Calculated results with some random noise added

HfZrO4 in Pc, Ti–Al complex (Ti_Hf–Al_Hf), an ordered alloy by approximate HSE06 (remark: Al_Hf–Ti_Hf can rearrange into a lower defect) => transition level above valence band (-2/-3) 5.3 eV
TiO2 in I41/amd, Si migration by the interstitial mechanism, anatase, charge +4 by approximate HSE06 => migration barrier (in all three dimensions) 1.82 eV
MgO, Ti–Al complex (Ti_Mg–Al_Mg) by approximate HSE06 => transition level above valence band (+2/+1) 4.33 eV
α-quartz SiO2 in P3221, vacancy–C complex (Vac_Si–C_Si) by approximate HSE06 (remark: C_Si–v_Si(0) may not be converged; C_Si–v_Si can rearrange into a lower defect) => binding energy (positive if they attract) (Fermi level at mid-gap) 0.78 eV